Within ML-DFT-r2SCAN, neutral V_Mg in Ag2Mg6Te [P-3m1, No. 164] (Mg-rich) is found to have a defect formation energy of 0.40 eV.